Machine-learning estimates, not calculations

Crystal & Space group & System & Method & Remark & Result \\
\hline
HfO2 & P2_1/c & In_i migration, monoclinic, q=+1 & estimated DFT (r2SCAN) & - & migration barrier 2.2 eV \\
wurtzite AlN & - & Ag–Sn complex (AgAl–SnAl) & ML-hybrid DFT (HSE06) & shallow levels aren't counted & (+/0) thermodynamic transition level above the valence band edge 0.73 eV \\
wurtzite GaN & - & La–Zn complex (LaGa–ZnGa) & ML-predicted hybrid DFT (HSE06) & shallow levels aren't counted & (0/-) thermodynamic transition level above the valence band edge 0.8 eV \\
TiSi2 & Fddd & W–vacancy pair moving on the Si sublattice, C54 & ML-DFT (r2SCAN) & - & migration barrier 2.14 eV \\
3C-GaP & - & Se–Si complex (SeP–SiGa) & surrogate hybrid DFT (HSE06) & - & association energy for n-type limit, E_F = E_c (isolated defects minus complex) -0.17 eV \\
4H-SiC & P63mc & B on C's site next to Te on C's site & surrogate hybrid DFT (HSE06) & - & association energy for p-type limit, E_F = E_v (isolated defects minus complex) 0.45 eV \\
cubic BN & - & Si–Sr complex (SiB–SrB) & surrogate hybrid DFT (HSE06) & - & association energy for Si_B⁺ + Sr_B⁺ -> (Si_B–Sr_B)²⁺ (isolated defects minus complex) -0.2 eV \\
diamond-cubic Ge & - & As–Te complex (AsGe–TeGe) & surrogate hybrid DFT (HSE06) & - & association energy for neutral pair from neutral constituents (isolated defects minus complex) 0.29 eV \\
HfZrO4 & Pc & C–Li complex (CO–LiZr), ordered alloy structure & ML-hybrid DFT (HSE06) & - & association energy for neutral pair from neutral constituents (isolated defects minus complex) 7.8 eV \\
zinc-blende GaSb & F-43m & C–Cl complex (CSb–ClSb) & ML-hybrid DFT (HSE06) & - & association energy for C_Sb⁻ + Cl_Sb⁺ -> (C_Sb–Cl_Sb)⁰ (isolated defects minus complex) 0.32 eV \\
C-type Sc2O3 & - & Sb replacing Sc neighboring interstitial vanadium & ML-estimated hybrid DFT (HSE06) & shallow levels aren't counted & (2-/3-) thermodynamic transition level above the valence band edge 5.5 eV \\
ZB InP & - & Cl–N complex (ClP–NP) & ML-estimated hybrid DFT (HSE06) & - & association energy for neutral pair from neutral constituents (isolated defects minus complex) 0.27 eV \\
alpha-quartz SiO2 & - & Hf–S complex (HfSi–SO) & ML-hybrid DFT (HSE06) & - & association energy for E_F = E_v + E_g/2 (isolated defects minus complex) 0.08 eV \\
InGaZnO4 & P2/m & N on O's site next to S on O's site, an ordered alloy & ML-estimated hybrid DFT (HSE06) & - & association energy for neutral pair from neutral constituents (isolated defects minus complex) 0.05 eV \\
LaAlO3 & R-3c & Ni_i migration, rhombohedral, q=0 & estimated hybrid DFT (HSE06) & - & migration barrier 1.21 eV \\
zinc-blende SiGe & - & P–Cr complex (P_Ge–Cr_i), ordered alloy structure & ML-estimated hybrid DFT (HSE06) & - & association energy for P_Ge⁺ + Cr_i⁰ + e⁻ -> (P_Ge–Cr_i)⁰ (isolated defects minus complex) 0.4 eV \\
zinc-blende AlAs & - & Ca–Ta complex (CaAl–TaAl) & ML-predicted hybrid DFT (HSE06) & - & association energy for p-type limit, E_F = E_v (isolated defects minus complex) 0.44 eV \\
beta-Ga2O3 & - & Ga–Ni complex (Ga_i–Ni_i) & surrogate hybrid DFT (HSE06) & shallow levels aren't counted & (3+/+) thermodynamic transition level above the valence band edge 3.52 eV \\
beta-Si3N4 & P63/m & vacancy of N next to interstitial K & ML-predicted hybrid DFT (HSE06) & shallow levels aren't counted & (2+/+) thermodynamic transition level above the valence band edge 1.91 eV \\
YF3 & Pnma & Ni_i migration, orthorhombic, q=+3 & ML-estimated DFT (r2SCAN) & - & migration barrier 2 eV \\
α-Al2O3 & R-3c & I on O's site next to interstitial H & ML-estimated hybrid DFT (HSE06) & - & association energy for neutral pair from neutral constituents (isolated defects minus complex) 3.69 eV \\
quartz-type GeO2 & - & La–Ti complex (LaGe–TiGe) & estimated hybrid DFT (HSE06) & shallow levels aren't counted & (+/0) thermodynamic transition level above the valence band edge 1.44 eV \\
rutile SnO2 & P4_2/mnm & Mo–O complex (Mo_Sn–O_i) & estimated hybrid DFT (HSE06) & - & association energy for Mo_Sn⁺ + O_i²⁻ -> (Mo_Sn–O_i)⁻ (isolated defects minus complex) 1.64 eV \\
hexagonal La2O3 & P-3m1 & P–H complex (P_O–H_i) & surrogate hybrid DFT (HSE06) & - & association energy for P_O⁻ + H_i⁻ -> (P_O–H_i)²⁻ (isolated defects minus complex) 0.18 eV \\
sinoite (Si2N2O) & - & O–Fe complex (O_N–Fe_i) & surrogate hybrid DFT (HSE06) & shallow levels aren't counted & (2+/+) thermodynamic transition level above the valence band edge 1.72 eV \\
monoclinic ZrO2 & P21/c & As on O's site next to a vacancy of Zr & ML-predicted hybrid DFT (HSE06) & shallow levels aren't counted & (3+/+) thermodynamic transition level below the conduction band edge 2.61 eV \\
zircon-type ZrSiO4 & - & Ba–P complex (BaSi–PSi) & estimated hybrid DFT (HSE06) & shallow levels aren't counted & (3+/2+) thermodynamic transition level above the valence band edge 0.27 eV \\
WS2 & P6_3/mmc & Cr_i migration, bulk 2H, q=+2 & surrogate DFT (r2SCAN) & - & migration barrier 1.09 eV \\
cubic BAs & F-43m & Al on B's site next to As on B's site & ML-predicted hybrid DFT (HSE06) & shallow levels aren't counted & (+/0) thermodynamic transition level above the valence band edge 1.24 eV \\
ZnTe & F-43m & Cd on Zn's site next to Ti on Zn's site & surrogate hybrid DFT (HSE06) & shallow levels aren't counted & (2+/+) thermodynamic transition level above the valence band edge 0.42 eV \\
bixbyite In2O3 & - & Sn–Mn complex (Sn_In–Mn_i) & ML-predicted hybrid DFT (HSE06) & - & association energy for Sn_In⁺ + Mn_i⁰ -> (Sn_In–Mn_i)⁺ (isolated defects minus complex) -0.01 eV \\
LiTaO3 & R3c & As–vacancy pair moving on the O sublattice, rhombohedral, q=-1 & estimated DFT (r2SCAN) & - & migration barrier 3.58 eV \\